ML-r2SCAN+rVV10 predicts that Cu₂MgSiSe₃S in Cm, no. 8 has a calculated density of 4.45 g/cm3.
ML-r2SCAN+rVV10 with HSE06 band edges predicts that cubic LiZnP(110)/cubic NaI(100) has a conduction-band edge of LiZnP above that of NaI of -0.42 eV.
ML-DFT (r2SCAN) predicts that Mn₅Re₃Tc₂Ge₁₀ in P4/mmm, no. 123 has a compressional wave velocity of 5.33 km/s.
ML-hybrid DFT (HSE06) predicts that Sr4Ca4TeP4S in Pna21 has a refractive index n of 2.52.
ML-DFT (r2SCAN) predicts that Ta₅Nb₄W in P4/mmm, no. 123 has an imaginary part of the interband dielectric function at 0.75 eV of 13.3.
ML-DFT (r2SCAN) predicts that VMoNiIr in Pmmm has a bulk modulus −V(∂P/∂V) of 281 GPa.
ML-DFT (r2SCAN) predicts that Sr2GdK2RuO8 in P4/mbm has a phonon free energy at 100 K of 47.1 meV/atom.
ML-r2SCAN+rVV10 predicts that Fm-3m Pt(111) on Fm-3m Th(111) has a work function of Pt minus that of Th of 2.14 eV.